Machine-learning estimates, not calculations

* C2/c Ta2O5 (100) on a R-3m RbTbS2 (10-14) substrate: ML-estimated r2SCAN+rVV10 separation work 0.65 J/m2
* Im-3m Na(110) on R-3c Al2O3(0001): ML-estimated r2SCAN+rVV10 (remark: this method failed a lab check: work of separation) separation work 1.34 J/m2
* I4/mmm Ba3In2O6 (001) on a C222_1 BaNb2O6 (010) substrate: ML-estimated r2SCAN+rVV10 separation work 0.52 J/m2
* Im-3m Ta (100) on a R-3c Al6Ge5 (11-20) substrate: ML-estimated r2SCAN+rVV10 (remark: this method failed a lab check: work of separation) separation work 3.94 J/m2
* Pbcn BiVO4 (010) on a P6_3mc AlN (10-10) substrate: ML-estimated r2SCAN+rVV10 separation work 2.04 J/m2
* Pnma YCuS2(100) on P63/mmc YCuO2(11-20): ML-estimated r2SCAN+rVV10 separation work 1.26 J/m2
* P63/mmc Lu(10-10) on Pm-3m YAg(111): ML-estimated r2SCAN+rVV10 separation work 2.34 J/m2
* P2_1/m Nb2Se3 (10-1) on an I4/mmm TiAl3 (101) substrate: ML-estimated r2SCAN+rVV10 separation work 1.37 J/m2